Output of a DFT surrogate for possibly hypothetical materials (not calculations).

ML-r²SCAN gives LiInF4 (P4/nbm) a G-modulus of 37.5 GPa. ML-r2SCAN+D3 gives a-As$_{3}$Ge$_{24}$S$_{56}$Si$_{17}$ (remark: a learned potential made the glass) an E$_{form}$ of -0.39 eV/atom. ML-r²SCAN gives NbZn$_{2}$ (Immm, No. 71) (remark: without LO-TO splitting) a highest Γ-point phonon frequency of 255 cm-1. ML-r²SCAN predicts that the (100) surface plane of Hf$_{2}$ZrIn$_{6}$Si$_{9}$Ir$_{6}$Au$_{12}$ (P4mm, No. 99) has a work function of 4.57 eV. ML-r2SCAN+U gives Ni$_{11}$In$_{2}$O$_{14}$ (P$\bar{1}$, No. 2) a G-modulus of 95 GPa. ML-r²SCAN gives amorphous B$_{36}$Fe$_{57}$Hf$_{7}$ alloy (remark: a learned potential made the glass) a mass density ρ$_{m}$ of 8.01 g/cm³. ML-r²SCAN predicts that paired Pd-on-Si and Si-on-Pd antisites in Al$_{3}$PdSi$_{3}$ (C2/m, No. 12) (charge: 0) has a ΔE for site exchange of a nearby atom pair of 0.62 eV. ML-HSE06 gives AgBiSe$_{2}$ (Fdd2, No. 43) an estimated VBM–CBM gap of 0.65 eV. ML-r2SCAN+rVV10 gives ZrZnBi$_{2}$ (P4/nmm, No. 129) an estimated VBM–CBM gap of 0.00 eV. ML-r2SCAN+rVV10 predicts that BeSe(100) on a KNbO$_{3}$(100) substrate (remark: this method failed a lab check) has an interface separation energy of 1.05 J/m². ML-r2SCAN+rVV10 predicts that a neutral Te vacancy in Ca5Sn2Te2 (Cmce) (Te-rich) has a defect formation energy of 4.40 eV. ML-r²SCAN gives Sr$_{3}$WO$_{6}$ (C2/m, No. 12) a static dielectric constant κ of 22.7. ML-r²SCAN gives the (110) surface of Rb2Sc5Ti7N14 (Immm) a work function of 2.29 eV. ML-r2SCAN+rVV10 gives the (001) surface of LiYMo6Se8 (P1) an ionisation energy of 4.56 eV. ML-r2SCAN+rVV10 with HSE06 band edges predicts that InNbO$_{4}$(010) with a Li(100) overlayer (remark: this method failed a lab check) has a barrier height Φ$_{Bn}$ of 0.61 eV. ML-r²SCAN gives BaRu$_{2}$O$_{8}$ (I$\bar{4}$, No. 82) a formation energy from the elements of -1.24 eV/atom. ML-r²SCAN predicts that Hf5Th2MgSc9 (I-4) has a G-modulus of 34.0 GPa. ML-r2SCAN on a learned potential's paths predicts that Tl migration by the vacancy mechanism in TlOF (R-3m) (charge: 3, path: the easiest) has a migration energy ΔE$_{m}$ of 1.32 eV. ML-r2SCAN+rVV10 gives a-Si–C–N–H (49 at.% Si, 24 at.% C, 19 at.% N and 8 at.% H, density 2.643 g/cm³) (remark: a learned potential made the glass) an E$_{form}$ of -0.22 eV/atom. ML-r²SCAN gives the (111) surface plane of Hf$_{4}$InGaNi$_{2}$ (Pmma, No. 51) a γ$_{surf}$ of 1.85 J/m². ML-r2SCAN+rVV10 gives amorphous Ti59Si23Ta13Y5 oxide (remark: a learned potential made the glass) a mass density ρ$_{m}$ of 4.18 g/cm³. ML-GGA-PBEsol gives TbFe4P12 (Im-3) a formation energy from the elements of -0.71 eV/atom. ML-HSEsol gives Pb$_{12}$Ti$_{11}$TcO$_{35}$F (Fmm2, No. 42) an estimated VBM–CBM gap of 2.20 eV. ML-HSE06 gives W$_{5}$Mo$_{2}$Se$_{14}$ (Ama2, No. 40) an estimated VBM–CBM gap of 1.50 eV.